Approximate values from a learned model for materials that may not exist:

1. orthorhombic Pt₁₁Si₆ (C222, no. 21), neutral vacancy on the Pt sublattice, Pt-rich limit: ML-r²SCAN energy of formation 0.91 eV
2. PtIn₂ deposited on 6H-SiC(0001): ML-r2SCAN with HSE06 band edges (remark: this method failed a lab check) n-type Schottky barrier height 1.30 eV
3. amorphous Si56Al44 oxide: ML-r2SCAN+rVV10 (remark: a learned potential made the glass) mass per unit volume 2.50 g cm⁻³
4. AlAsSb (68.75% Sb)/AlGaSb (87.5% Al) heterojunction, (001) orientation, at the in-plane lattice constant of AlP₀.₀₆₂₅Sb₀.₉₃₇₅: ML-HSE06+SOC (remark: this method failed a lab check) band offset CBM(Al₀.₈₇₅Ga₀.₁₂₅Sb) − CBM(AlAs₀.₃₁₂₅Sb₀.₆₈₇₅) 0.25 eV
5. monoclinic PbN₂H₆Br₂ (C2/m, no. 12): ML-r2SCAN+rVV10 electron band mass 0.56 m_0
6. monoclinic GaI₃ (P2₁/c, no. 14): ML-r2SCAN+rVV10 hole mass 2.62 m_0
7. Fm-3m KF(100) on Pnma K2SO4(010): ML-r2SCAN+rVV10 with HSE06 band edges band offset VBM(KF) − VBM(K₂SO₄) -0.83 eV
8. orthorhombic PdZr₂Sr (Cmcm, no. 63), neutral vacancy on the Sr sublattice, Sr-rich limit: ML-r²SCAN energy of formation 2.18 eV
9. CdMg4Se5 (I-4), (210) surface: ML-r2SCAN+rVV10 IP 6.38 eV
10. tetragonal Au₄Pd₃Co₃Mg₂Y₁₀Ba (P4̄2m, no. 111): ML-r²SCAN B0 64 GPa
11. RbB2F7 (C2): ML-r²SCAN hole mass 27.6 m_0
12. Hf3W on amorphous HfO2 with 7 O/nm² between them: ML-r²SCAN (remark: a learned potential made the glass; this method failed a lab check) Φm,eff 3.48 eV